- Fm-3m Mg2Si(110) on F-43m BP(100): ML-r²SCAN+rVV10 (remark: this method failed a lab check) work of separation 2.1 J/m²
- Ca4Sb2O(001) with a hexagonal NbN(10-10) overlayer: ML-r²SCAN+rVV10 (remark: this method failed a lab check) work of separation 0.9 J/m²
- melt-quenched amorphous Si0.24C0.41N0.26O0.09 (2.655 g/cc): ML-r²SCAN+rVV10 (remark: a learned potential made the glass) formation energy -0.5 eV/atom
- amorphous Nb oxynitride with 68% N: ML-r²SCAN (remark: a learned potential made the glass) static dielectric constant 33
- YBi2K3Se6 (space group C2/m): ML-r²SCAN+rVV10 mean electron mass 0.5 electron masses
- C9H13Ga (space group P-1): ML-r²SCAN+rVV10 bulk modulus 10 GPa
- ZnGaAsTe (space group C222), As on Te's site: ML-DD-RSH-CAM (remark: further charges may be stable) transition level above valence band (+1/0) 0.0 eV
- melt-quenched amorphous silicon titanium yttrium oxynitride (Ti/(Si+Ti+Y) = 0.27, Y/(Si+Ti+Y) = 0.08, N/(N+O) = 0.2): ML-r²SCAN+rVV10 (remark: a learned potential made the glass) Young's modulus 103 GPa